In place of calculations or measurements, all entries below give a machine-learned model's estimate of what the named method would yield. Some random noise has been added.

If you need the work of separation after relaxation for Pd(111) on Pt-terminated PtCoO$_2$(0001) (delafossite type) with Cr at a coverage of 1/4 ML where the two meet (remark: not checked against measurements), ML-predicted DFT (r2SCAN) gives about 3.5 J m⁻².
Going by ML-predicted hybrid DFT (HSE06), the binding energy (> 0 is attractive) for neutral pair from neutral constituents for the Cl–C complex (Cl_O–C_O) in alpha-Al2O3 (R-3c, no. 167) should be 5.05 eV.
Next is an interface holding 6.9 S atoms per square nanometre between Ni(001) and In$_2$O$_3$(110) (bixbyite structure) (remark: not checked against measurements), where ML-predicted DFT (r2SCAN) puts the relaxed work of separation (cost per unit area of detaching the film, with the impurity on the more favourable face) at about 0.02 J m⁻².
We consider interstitial Ti trapped by a monovacancy with two Bi substituted in its first shell in diamond-cubic Ge (Fd-3m), for which the ML-predicted hybrid DFT (HSE06) incremental binding energy (separate cluster and interstitial minus the combined complex, all neutral) is 2.06 eV.
With exchange and correlation described by ML-predicted hybrid DFT (HSE06), the binding energy (neutral defects, positive means attraction) for the complex formed by a Mg dopant on a W site and a Cr dopant on a W site (Mg_W–Cr_W) in 2H-tungsten disulphide (P6₃/mmc) is 0.7 eV.
For the Rh(001)/ScPO$_4$(100) (zircon type) stack with O at 7.0 atoms per nm² between the layers (remark: not checked against measurements), the ML-predicted DFT (r2SCAN) relaxed adhesion energy (work per area to split the interface, minimized over which surface keeps the impurity) is 0.3 J m⁻².
Note on the interface between Co(0001) and Al-terminated V$_2$AlC(0001) (211 MAX type) containing 8.0e14 F atoms per square centimetre (remark: not checked against measurements): impurity-modified work of separation with ML-predicted DFT (r2SCAN) is 1.37 J m⁻².
The ML-predicted hybrid DFT (HSE06) result for the pairing energy (neutral defects, positive if bound) of a complex of a Sb dopant on a La site and a missing La atom in rhombohedral perovskite LaAlO3 is 3.53 eV.
Q: What is the ML-predicted DFT (r2SCAN) work of separation after relaxation for the Bi(0001)-on-YB$_6$(111) (calcium hexaboride type) interface carrying 2.6 atoms/nm² of F (remark: not checked against measurements)? A: 0.1 J m⁻².
